Learned estimates of DFT results.

According to ML-r2SCAN+rVV10, amorphous Si-Nb-O-N (cation ratio Si:Nb = 86:14, N/(N+O) = 0.77) (remark: a learned potential made the glass) has a modulus of elasticity in tension of 195 GPa.
At the ML-r2SCAN+rVV10 level, amorphous As16Te72Se12 (remark: a learned potential made the glass) shows a modulus of elasticity in tension of 18.4 GPa.